Surrogate-model predictions

- CuAl2-structured Ta2Si(112) covered by AgMg(110): surrogate r²SCAN+rVV10 (remark: this method has passed no lab check, and failed one on pairs that react) work of separation (WoS) 2.34 J m⁻²
- IrGe(001) (Pnma) on Y2C(10-14) (R-3m): surrogate r²SCAN+rVV10 work of interfacial separation 2.88 J m⁻²